Estimated by a model fitted to DFT

{"formula": "CsAgO(110) deposited on Rb2ZnCl4(001)", "xc": "ML-estimated r2SCAN+rVV10", "work of separation [J/m²]": 0.3}
{"formula": "Na(110)/B-terminated TaB2(0001) interface", "xc": "ML-estimated r2SCAN+rVV10", "remark": "this method has passed no lab check, and failed one on pairs that react", "work of separation [J/m²]": 1.8}
{"formula": "RbNdSe2(0001) deposited on YNbO4(010)", "xc": "ML-estimated r2SCAN+rVV10", "work of separation [J/m²]": 0.3}
{"formula": "Sb2Te(0001) deposited on K2Te(111)", "xc": "ML-estimated r2SCAN+rVV10", "remark": "this method failed a lab check: work of separation", "work of separation [J/m²]": 0.2}
{"formula": "TiN(100) deposited on Fe3O4(100)", "xc": "ML-estimated r2SCAN+rVV10", "work of separation [J/m²]": 3.2}
{"formula": "Nb6C5(021) deposited on Cu2GeTe3(121)", "xc": "ML-estimated r2SCAN+rVV10", "work of separation [J/m²]": 1.9}
{"formula": "CoPt(101) deposited on Bi2Se3(0001)", "xc": "ML-estimated r2SCAN+rVV10", "remark": "this method failed a lab check: work of separation", "work of separation [J/m²]": 1.2}
{"formula": "Zr2Ni(211) deposited on ZrRu(100)", "xc": "ML-estimated r2SCAN+rVV10", "work of separation [J/m²]": 4.8}
{"formula": "TaSb2(001) deposited on VH2(110)", "xc": "ML-estimated r2SCAN+rVV10", "work of separation [J/m²]": 2.7}
{"formula": "I-4 Ni3P(100) on P63/mmc Nd(0001)", "xc": "ML-estimated r2SCAN+rVV10", "work of separation [J/m²]": 3.3}
{"formula": "Ti3InN(111) deposited on Na3As(10-10)", "xc": "ML-estimated r2SCAN+rVV10", "remark": "this method failed a lab check: work of separation", "work of separation [J/m²]": 1}
{"formula": "Rh(110) deposited on In(110)", "xc": "ML-estimated r2SCAN+rVV10", "work of separation [J/m²]": 3.5}
{"formula": "AgMg(110)/KBr(110) interface", "xc": "ML-estimated r2SCAN+rVV10", "remark": "this method failed a lab check: a work of adhesion's change between two substrates", "work of separation [J/m²]": 0.3}
{"formula": "TiN(100) deposited on HfB2(0001)", "xc": "ML-estimated r2SCAN+rVV10", "work of separation [J/m²]": 3.2}
{"formula": "Au(111) deposited on HfIr3(111)", "xc": "ML-estimated r2SCAN+rVV10", "work of separation [J/m²]": 3.4}
{"formula": "Sb(0001) deposited on LuMg(110)", "xc": "ML-estimated r2SCAN+rVV10", "work of separation [J/m²]": 1.4}